# A fitted model's guesses for possibly hypothetical materials

At the ML-r2SCAN level, Hf3Fe2Rh3Sn3 in Imm2 shows a B_0 of 157 GPa. According to ML-r2SCAN+rVV10, the (101) face of ZrCa2Se4 in Pnma, orthorhombic has an E_vac − E_VBM of 5.10 eV. At the ML-r2SCAN+rVV10, quasi-harmonic to first order level, ZrAs2Te in Pm shows a direction-averaged linear expansion coefficient α_L(300 K) computed with the r2SCAN functional of 9.9 ×10⁻⁶ K⁻¹. According to ML-r2SCAN+rVV10, the V(110)/GaN(11−20) interface (remark: this method failed a lab check) has a work of separation (WoS) of 3.55 J/m^2. At the ML-HSE06+D3 level, AlLiSb2Se6 in P-31c, trigonal shows a ΔH_f of -0.53 eV atom⁻¹. At the ML-r2SCAN+rVV10 level, a-Te-Ge-W-Sb (33 at.% Ge, 15 at.% W and 12 at.% Sb, balance Te) (remark: a learned potential made the glass) shows a formation energy per atom of 0.06 eV atom⁻¹. At the ML-r2SCAN level, the Ta host with Ru solute at T = 600 K shows a ΔG_seg at grain boundaries of -0.44 eV. At the ML-r2SCAN level, La3Tl on amorphous HfSiO4 (remark: a learned potential made the glass) shows a work of separation with slabs frozen at the interface geometry of 2.54 J/m^2. According to ML-r2SCAN+rVV10, Tl2ScZrLi3Cl12 in P42/mnm, tetragonal has a shear modulus of 11.1 GPa. At the ML-HSE06 with spin–orbit coupling level, the junction between GaAs and AlAs0.1875Sb0.8125, (001) orientation, at the in-plane lattice constant of GaAs (remark: this method failed a lab check) shows a barrier height for holes going from GaAs to AlAs0.1875Sb0.8125 of -0.56 eV. According to ML-r2SCAN, CaCN2 in R-3m, rhombohedral has an effective mass of a hole (m*_h) of 1.47 mₑ. At the ML-r2SCAN+rVV10 level, a neutral vacancy on the S sublattice in AlTa2S7 in C2/m, monoclinic (sulfur chemical potential at its upper limit) shows a formation energy of 0.28 eV. At the ML-r2SCAN level, W-Ti metallic glass (12 at.% Ti, balance W) (remark: a learned potential made the glass; the modulus is about 15% above a fully relaxed glass's) shows an elastic modulus (E) of 210 GPa. At the ML-r2SCAN level, ZnFr2Se2 in Ibam, orthorhombic shows a lattice contribution to the thermal conductivity at room temperature (directional average, single isotope per element, r2SCAN + BTE) of 0.70 W/(m·K). According to ML-r2SCAN, amorphous Fe84Co7B3P6 (remark: a learned potential made the glass) has a formation energy per atom of 0.04 eV atom⁻¹. According to ML-r2SCAN+D4, the (0001) face of Ta25SiS49 in R3m, rhombohedral has a surface formation energy of 0.10 J/m^2. At the ML-HSE06 level, Ti4Y3ErSi2O18 in P21, monoclinic (remark: 4f levels left out) shows a predicted band gap of 4.69 eV. At the ML-r2SCAN level, Hf in dilute solid solution in In in Fd-3m, cubic shows a heat of solution with respect to the pure elemental solute of 0.63 eV. At the ML-r2SCAN+rVV10 with HSE06 band edges level, a vanadium-on-Al substitution in Al2SbAs in I-42d, tetragonal (remark: further charges may be stable) shows an acceptor ionization energy (0/-) of 1.42 eV. According to ML-r2SCAN, Al3ZnSr12 in Pmmm, orthorhombic has an intraband plasma frequency of 1.52 eV. At the ML-r2SCAN level, amorphous Ge17Te69Se14 (remark: a learned potential made the glass) shows an ε_s of 25.2. At the ML-r2SCAN level, the (01-15) face of YNaSe2 in R-3m, rhombohedral shows a surface formation energy of 0.49 J/m^2. At the ML-r2SCAN+rVV10 level, amorphous Cu73Ta18B9 oxide (remark: a learned potential made the glass) shows an elastic modulus (E) of 76 GPa. According to ML-r2SCAN, Co2CeAs2 in I4/mmm, tetragonal has an intraband plasma frequency of 3.06 eV. At the ML-r2SCAN level, the La–Pd exchange defect in Cu2Pd2LaCa in P-3m1, trigonal (charge: 0) shows an antisite pair formation energy (nearby sites) of 2.83 eV. At the ML-r2SCAN level, pyrope (Al2Mg3Si3O12) shows an electron effective mass of 0.41 mₑ. At the ML-r2SCAN level, Zn4NiSc2Si2 in I4/mmm, tetragonal shows a predicted band gap of 0.00 eV. At the ML-PBEsol level, Sr2C in P42/mnm, tetragonal shows a ΔH_f of 0.08 eV atom⁻¹. At the ML-HSE06 level, In on Si's site in BaY2Si2O7F2 in P-1 (remark: further charges may be stable) shows an acceptor ionization energy (0/-) of 1.31 eV. At the ML-r2SCAN level, Ga2SrGeP3 in P21/c, monoclinic (remark: without LO-TO splitting) shows a maximum zone-center phonon frequency (no LO-TO splitting) of 375 1/cm. According to ML-r2SCAN+rVV10, Ba2Sr2O7 in Pmma, orthorhombic has an electron effective mass of 0.90 mₑ. At the ML model of the study of adsorption in HSE06 (starting from r2SCAN's structures) level, the (101) surface of Mn2Pd3Au6 in C2/m shows an adsorption energy E_ads of H at the HSE06 level of -0.24 eV.